Estimated by a model fitted to DFT

Compound; Functional; Separation work [J/m^2]
cubic NaF(100)/tetragonal ZnP₂(001) stack; surrogate r2SCAN+rVV10; 0.35
cubic KBr(110)/orthorhombic CaSnO₃(001) stack; surrogate r2SCAN+rVV10; 0.52